* a-Si0.69Al0.14B0.1Ca0.07O1.81: ML-r2SCAN with HSE06's shift (remark: a learned potential made the glass; this method failed a lab check) n at 633 nm 1.497